According to ML-r2SCAN meta-GGA, LaMnSb7Rh5 (space group R3m) has a direction-averaged coefficient of linear thermal expansion (CLTE) at 300 K of 10.5 10⁻⁶/K.
At the ML-r²SCAN, quasi-harmonic to first order level, MoCuCo6Cd2N4 (space group Cmm2, #35) shows an average linear CTE at 300 K (r2SCAN) of 9.5 10⁻⁶/K.
According to ML-r²SCAN, quasi-harmonic to first order, ZrSc4N5 (space group Immm, #71) has an average linear CTE at 300 K (r2SCAN) of 7.1 10⁻⁶/K.
According to ML-r²SCAN, quasi-harmonic to first order, CsLiCdP2O7 (space group P21) has an average linear CTE at 300 K (r2SCAN) of 14.1 10⁻⁶/K.